Neural-network predictions for real and hypothetical materials (not simulated directly).

We ran ML-r2SCAN on Ac2 H2 S1 Se1 in P-3m1, no. 164 and found that its hole mass is 0.9 m_e.
When Hf3 O8 Re1(01-11) in P-3m1, no. 164 is calculated with ML-r2SCAN, the ionization energy is 5.1 eV.
When a GaTa electrode on HfSiO4 is calculated with ML-r2SCAN (remark: a learned potential made the glass; this method failed a lab check), the effective work function is 4.4 eV.
We ran ML-r2SCAN+rVV10 on cubic YAg(100) deposited on cubic Sc2O3(100) (remark: this method failed a lab check) and found that its work of separation is 2.1 J/m².
We ran ML-r2SCAN+rVV10 on Hf–Mg–Ca–O glass (28.8 at.% Hf, 4.3 at.% Mg, 2.5 at.% Ca and 64.4 at.% O) (remark: a learned potential made the glass) and found that its density is 8.6 g/cm³.
We ran ML-r2SCAN+rVV10 on ordered NaSn0.5Ge0.5I1.5Cl1.5(10-1) in P2_1/m, no. 11 and found that its ionization energy is 6.1 eV.
When Cs1 O3 Rb1 Sn2 in R-3m, no. 166 is calculated with ML-r2SCAN+rVV10, the energy of formation is -1.6 eV/atom.
We ran ML-r2SCAN on a learned potential's paths on Be_i diffusion in Be3 Ga2 N8 Si3 in C2/c, no. 15 (ion charge: 2, path: the easiest) and found that its migration barrier is 1.1 eV.
We ran ML-r2SCAN+rVV10 on amorphous Al58Si31Na11 oxide (remark: a learned potential made the glass) and found that its formation energy is -3.1 eV/atom.
We ran ML-r2SCAN on the (201) surface of Nb3Si2 in P4/mbm and found that its work function is 4.4 eV.
We ran an ML model of the study of adsorption in HSE06 (starting from r2SCAN+rVV10's structures) on Mg1 P1(021) in Cmc2_1, no. 36 and found that its adsorption energy of O by HSE06 is -0.5 eV.
We ran ML-HSE06 with spin-orbit coupling where it matters, averaged at 300 K, over all directions on GaAl2P3 in Cc and found that its mean hole mass in HSE06 is 0.6 mₑ.